Read every value below as a machine-learned estimate of what the stated method would give, not as a calculation or measurement. Some random noise has been added.

Note on an interstitial Cr atom at the junction of Hf3Ge2 and Si(001) (remark: an idealized interface): best-site segregation energy (interface minus semiconductor interior) with surrogate r2SCAN is -2.28 eV.
Note on In(101) on zircon-type ScPO4(100) with a sheet density of 2.6e14 H atoms per cm² trapped beneath the film (remark: this method failed a lab check: a work of adhesion's change between two substrates): interfacial work of separation with surrogate r2SCAN+rVV10 is 0.50 J/m2.
Result for the Pt(111)/In2O3(11-20) (corundum structure) interface with 9.8 Cl atoms per square nanometre (remark: this method failed a lab check: a work of adhesion's change between two substrates), surrogate r2SCAN+rVV10 level, relaxed work of separation (cost per unit area of detaching the film, with the impurity on the more favourable face): about 0.51 J/m2.
Density functional theory with surrogate r2SCAN puts the interfacial segregation energy (energy at the preferred interface site, taking the semiconductor interior as zero) for substitutional Se in the interfacial region of Os/Ge(110) (remark: an idealized interface) at -1.6 eV.
According to surrogate HSE06, the pair binding strength (energy by which the neutral pair lies below its separate neutral constituents) for Ba occupying one Ge site and Cu occupying one Si site in adjacent positions in the SiGe lattice equals 1.5 eV.
The table lists the surrogate HSE06 pair binding strength (energy by which the neutral pair lies below its separate neutral constituents) for S at an interstitial site with the La_Hf substitutional defect as its nearest neighbour in monoclinic HfO2 as 2.0 eV.
In this work, the relaxed work of separation (impurity left on the energetically preferred surface) for Cu(111)/ZrO2-ended cubic perovskite-type BaZrO3(001) with an amount of S equivalent to 0.60 ML between film and substrate (remark: not checked against measurements) at the surrogate r2SCAN level is 0.4 J/m².
Surrogate HSE06 predicts the pair binding energy (energy of the isolated neutral defects minus that of the neutral pair) for the 1NN complex of an extra Na atom between lattice sites with N on the P sublattice in zinc-blende GaP to be 0.5 eV.
Estimated trapping energy (energy released when the neutral cluster binds one more neutral interstitial) for an extra Pd atom between lattice sites added to a complex of one vacancy and one Se on adjoining lattice sites in silicon (surrogate HSE06): 3.4 eV.
System: one Au atom in an interstitial position placed at the PdGa5 (relaxed from COD 1522867)-on-Si(110) interface (remark: an idealized interface); functional: surrogate r2SCAN; dopant segregation energy (best interface site relative to the semiconductor interior, negative if the interface is preferred): -3.3 eV.
